Estimates, from a fitted model

# ML-estimated formation enthalpy [eV/atom]; ML-estimated linear thermal expansion coefficient [10⁻⁶/K]; ML-estimated volume per atom [Å³]
V$_{2}$PtCo, -0.33, 9.9, 13.2
Ca$_{0.99}$Pr$_{0.01}$F$_{2.0053}$, -4.3, 19.5, 13.6
MgSi2, -0.03, 10.0, 20
Rb0.63Cs0.37CdCl3, -1.8, 25.9, 28
Sc$_{14}$Cu$_{51}$, -0.22, 15.6, 13.7
CrTl$_{2}$F$_{6}$ [Fm$\bar{3}$m], -2.4, 30.3, 16.5
Na$_{0.8}$Li$_{0.2}$CaN, -0.62, 17.6, 16.4
Pb$_{2}$Cu, 0.07, 22.5, 23
Nb$_{0.89}$As$_{0.11}$ [Im$\bar{3}$m], -0.21, 8.0, 17.7
Sm$_{3}$Si$_{2}$FO$_{8}$, -3.7, 8.7, 12.7
MoSrF$_{6}$, -3.2, 16.6, 16.4
RbNaTm2SiO6, -3.3, 11.6, 14.1
Sc$_{12}$La [I4/mmm], -0.12, 10.5, 26
Ca2CuMoO6, -2.4, 11.0, 11.9
YRbCl$_{4}$, -2.5, 26.5, 31
Ag$_{3}$Si, 0.04, 19.9, 16.3
Mo$_{0.91}$Pt$_{2.09}$, -0.26, 8.0, 14.9
Mo$_{3}$N$_{2}$, -0.37, 7.4, 11.0
Ag$_{3}$Se$_{2}$Tl, -0.20, 25.3, 23
NaCaN [Pnma], -0.54, 19.1, 16.9
Pt$_{2}$K, -0.26, 14.8, 19.4
Mo$_{1.09}$Pt$_{0.91}$, -0.29, 7.2, 15.1
AlSiIr$_{2}$, -0.78, 9.7, 13.3
Pt$_{2}$Eu$_{3}$, -0.9, 18.2, 28